Estimated by a model fitted to DFT

RbHoSe2(0001) on Cs2O(0001) by estimated r2SCAN+rVV10 -> work of separation per unit area 0.45 J m-2
WTe2(001) on MnO2(100) by estimated r2SCAN+rVV10 (remark: this method failed a lab check: work of separation) -> work of separation per unit area 0.5 J m-2
Mo3Al2C(110) on LiZnP(110) by estimated r2SCAN+rVV10 (remark: this method failed a lab check: work of separation) -> work of separation per unit area 1.98 J m-2
TiC(100) on Hf2Si(001) by estimated r2SCAN+rVV10 -> work of separation per unit area 3.54 J m-2
TiGe2(010) on BP(110) by estimated r2SCAN+rVV10 (remark: this method failed a lab check: work of separation) -> work of separation per unit area 2.24 J m-2
IrSi(101) on IrGe4(0001) by estimated r2SCAN+rVV10 -> work of separation per unit area 2.49 J m-2
NdSe(100) on CaCO3(10-14) by estimated r2SCAN+rVV10 (remark: this method failed a lab check: work of separation) -> work of separation per unit area 0.73 J m-2
SiTe2(10-10) on BaAg5(10-10) by estimated r2SCAN+rVV10 -> work of separation per unit area 1.35 J m-2
CaPtO3(110) on Lu2WO6(001) by estimated r2SCAN+rVV10 -> work of separation per unit area 2.74 J m-2
I4/mcm Mo5Si3(110) on P63/mmc Ti3Al(10-10) by estimated r2SCAN+rVV10 -> work of separation per unit area 4.29 J m-2
Sc2C(0001) on IrO2(100) by estimated r2SCAN+rVV10 -> work of separation per unit area 5.73 J m-2
Ag2BaSnSe4(001) on NaF(100) by estimated r2SCAN+rVV10 -> work of separation per unit area 0.25 J m-2